Approximate values: calculated results with some random noise added.

For a system consisting of crystalline Ag on amorphous HfO2 with 4.5 O/nm² between them (remark: a learned potential made the glass), the approximate r2SCAN unrelaxed work of separation is about 2.8 J/m².
Here the binding energy (positive if they attract) (between neutral defects) for Ti on Al's site next to Zr on Al's site in wurtzite AlN (P63mc) is given by approximate HSE06 as about 1.04 eV.
For a system consisting of O as an interstitial at the interface of Si0.5Ge0.5 on Si(110) (1.19×10¹⁴ per cm²) (remark: the alloy is an ordered stand-in), the approximate HSE06 segregation energy (from the interior of Si) is about -0.3 eV.
Applied to Sb_i migration in corundum Al2O3 (q=+5) (remark: In r2SCAN a form with the displaced host atom further from the guest, or the host further rearranged, lies up to 0.7 eV below the lowest compact form), approximate HSE06 gives the migration barrier (in all three dimensions) as about 4.96 eV.
With exchange and correlation described by approximate r2SCAN, the solute-vacancy binding energy (positive if they attract) for vacancy-assisted diffusion of substitutional Al on Ni sites in fcc Ni is 0.1 eV.
For the binding energy (positive if they attract) (between neutral defects) for the Te_As–Te_As pair in B3 AlAs (remark: the host may rearrange around Te_As–Te_As(0)), the approximate HSE06 value is -0.15 eV.
In approximate r²SCAN+rVV10, the work of separation associated with a body-centered cubic Nb(110)/B2 TlCl(110) stack (remark: this method failed a lab check: work of separation) is 1.41 J/m².
For the Al_Mg–H_i pair in B1 MgO, the binding energy (positive if they attract) (Fermi level at mid-gap) at the approximate HSE06 level of theory is about -0.77 eV.
For reference, the approximate r²SCAN+rVV10 with HSE06 band edges electron barrier from the lower sheet into the upper for MoTe2 on ZrNCl is 0.94 eV.
Based on approximate HSE06, the segregation energy (from the interior of GaN) for Sn_Al or Sn_Ga at the Al0.25Ga0.75N/GaN(0001) interface (2.85×10¹⁴ cm⁻²) is estimated at 0.01 eV.
For reference, the approximate HSE06 transition level above valence band (+3/+2) for C on O's site next to Lu on Hf's site in monoclinic HfO2 (P21/c) is about 2.3 eV.
The approximate r2SCAN functional places the upper bound on the migration barrier (in all three dimensions) for Ag_i migration in polar orthorhombic HfO2 (q=+1) at 1.9 eV.
The hole barrier from the lower sheet into the upper for a vertical BiOCl/MoS2 heterostructure of monolayers (remark: this method failed a lab check: barrier for holes), according to approximate r²SCAN+rVV10 with HSE06 band edges, is about 2.10 eV.
